Estimated by a model fitted to DFT

We ran ML-predicted HSE06 on the Nᵢ-Fe_{Al} complex in aluminum nitride (AlN) and found that its pair binding energy for Fermi level at the valence band maximum (energy cost of separating the pair) is 0.11 eV.

We ran ML-HSE06 on the V_{Si}-Sn_{Si} complex in 4H-silicon carbide and found that its pair binding energy for (Sn_{Si}-V_{Si})× formed from Sn_{Si}× + V_{Si}× (energy cost of separating the pair) is 0.15 eV.